Estimated by a model fitted to DFT

HfRu(110) [Pm-3m] on an YSi(001) [Cmcm] substrate was studied in estimated r2SCAN+rVV10, where its work of separation (WoS) equals 2.73 J/m^2. Cmce Ga(100) on Pm-3m PrHg(100) was studied in estimated r2SCAN+rVV10, where its work of separation (WoS) equals 2.44 J/m^2. Pd(111) [Fm-3m] on a RbYS2(10-14) [R-3m] substrate was studied in estimated r2SCAN+rVV10 (remark: this method failed a lab check: work of separation), where its work of separation (WoS) equals 1.32 J/m^2. Nb3Pt(110) [Pm-3n] on a TaN(10-10) [P-62m] substrate was studied in estimated r2SCAN+rVV10, where its work of separation (WoS) equals 4.53 J/m^2. R-3m MgB9N(01-15) on Pnnm FeAs2(010) was studied in estimated r2SCAN+rVV10, where its work of separation (WoS) equals 2.16 J/m^2. Within estimated r2SCAN+rVV10, Pm-3m VIr3(110) on P21/c Ca3WO6(010) (remark: this method failed a lab check: work of separation) is found to have a work of separation (WoS) of 2.56 J/m^2. BaF2(111) [Fm-3m] on a CaMg2As2(0001) [P-3m1] substrate was studied in estimated r2SCAN+rVV10, where its work of separation (WoS) equals 1.2 J/m^2. Within estimated r2SCAN+rVV10, TiSi2(001) [Cmcm] on an Ag2BaS2(10-11) [P-3m1] substrate (remark: this method failed a lab check: work of separation) is found to have a work of separation (WoS) of 0.97 J/m^2. Within estimated r2SCAN+rVV10, Fm-3m Rh2P(111) on P42/mnm MgSb2O6(001) (remark: this method failed a lab check: work of separation) is found to have a work of separation (WoS) of 2.1 J/m^2. P6/mmm NbB2(10-11) on P212121 Ag2SiO3(011) was studied in estimated r2SCAN+rVV10 (remark: this method failed a lab check: work of separation), where its work of separation (WoS) equals 2.01 J/m^2. Pd13Te3(100) [Fd-3m] on a V3Si(100) [Pm-3n] substrate was studied in estimated r2SCAN+rVV10, where its work of separation (WoS) equals 4.47 J/m^2. MoS2(0001) [R3m] on an AlGaAs2(112) [P-4m2] [zincblende (110)] substrate was studied in estimated r2SCAN+rVV10, where its work of separation (WoS) equals 0.25 J/m^2. Within estimated r2SCAN+rVV10, Na(100) [Im-3m] on a Co2B(110) [I4/mcm] substrate is found to have a work of separation (WoS) of 1.82 J/m^2. Within estimated r2SCAN+rVV10, RuB2(110) with a La(001) overlayer (remark: this method has passed no lab check, and failed one on pairs that react) is found to have an interfacial cleavage energy of 2.83 J/m^2. Fe3O4(100) [Fd-3m] on an YPd3(110) [Pm-3m] substrate was studied in estimated r2SCAN+rVV10, where its work of separation (WoS) equals 2.34 J/m^2. Within estimated r2SCAN+rVV10, rutile-type GeO2(101) with a Pt(001) overlayer (remark: this method failed a lab check: a work of adhesion's change between two substrates) is found to have an interfacial cleavage energy of 1.68 J/m^2. Pm-3n Nb3Pt(111) on P-3m1 Ta2C(01-11) was studied in estimated r2SCAN+rVV10, where its work of separation (WoS) equals 3.98 J/m^2. Within estimated r2SCAN+rVV10, P63/mmc Ru(0001) on I4/mcm Ir3Si(110) is found to have a work of separation (WoS) of 5.5 J/m^2. Cr5B3(112) [I4/mcm] on a Mo5Ge3(110) [I4/mcm] substrate was studied in estimated r2SCAN+rVV10, where its work of separation (WoS) equals 4.75 J/m^2. Cmc21 SrBi2Ta2O9(100) on Fm-3m MgSe(100) was studied in estimated r2SCAN+rVV10, where its work of separation (WoS) equals 1.33 J/m^2. Within estimated r2SCAN+rVV10, HfC(100) [Fm-3m] on a TaB(010) [Cmcm] substrate is found to have a work of separation (WoS) of 6.05 J/m^2. Pm-3m HfRu(110) on P42/mmc PtS(101) was studied in estimated r2SCAN+rVV10 (remark: this method failed a lab check: work of separation), where its work of separation (WoS) equals 3.13 J/m^2. Within estimated r2SCAN+rVV10, NbAs(001) [I4_1md] on a PtTe(0001) [R-3m] substrate is found to have a work of separation (WoS) of 2.48 J/m^2. Within estimated r2SCAN+rVV10, P6/mmm YbSi2(10-11) on Pnma YCuS2(100) (remark: this method failed a lab check: work of separation) is found to have a work of separation (WoS) of 0.72 J/m^2.